Crystal  Method  Interfacial energy σ [J/m^2]
HfIr3/GaAs (100) contact  ML-r2SCAN meta-GGA  0.77
ScB12 on InGaP2(001)  ML-r2SCAN meta-GGA  1.26
YB2 on AlGaN2(10-10)  ML-r2SCAN meta-GGA  1.10
VPd2 on AlN(10-10)  ML-r2SCAN meta-GGA  2.18
V3Ge/CdTe (001) contact  ML-r2SCAN meta-GGA  1.10
Ca3Au/4H-SiC (0001) contact  ML-r2SCAN meta-GGA  1.39
Nb3Sn on AlN(0001)  ML-r2SCAN meta-GGA  2.16
ScNi2Ga/GaAs (110) contact  ML-r2SCAN meta-GGA  0.22
Zr5Si3/diamond (111) contact  ML-r2SCAN meta-GGA  3.19
Ni2In/AlGaAs2 (001) contact  ML-r2SCAN meta-GGA  0.42
ZrVSi on ZnO(10-10)  ML-r2SCAN meta-GGA  -1.15
PdSn/Si (111) contact, with segregated Te  ML-r2SCAN meta-GGA  0.72
Nb5Te4/ZnO (000-1) contact  ML-r2SCAN meta-GGA  -0.43
Sc5Pb3/Si (111) contact  ML-r2SCAN meta-GGA  0.09
Pd/N-terminated diamond (111) contact  ML-r2SCAN meta-GGA  4.61
PdGe/Ge (100) contact  ML-r2SCAN meta-GGA  0.94
MgIr2/GaAs (100) contact  ML-r2SCAN meta-GGA  0.65
TiOs/BeTe (001) contact  ML-r2SCAN meta-GGA  1.50
Nb5Te4 on InAlAs2(110)  ML-r2SCAN meta-GGA  0.59
PtTe/BeTe (001) contact  ML-r2SCAN meta-GGA  0.60
TaB2/Ge (111) contact  ML-r2SCAN meta-GGA  1.30
Zr2Si on CdS(0001)  ML-r2SCAN meta-GGA  -0.77
HfPt3/ZnS (110) contact  ML-r2SCAN meta-GGA  1.44
TiCu2Al on F-terminated diamond(110)  ML-r2SCAN meta-GGA  -3.53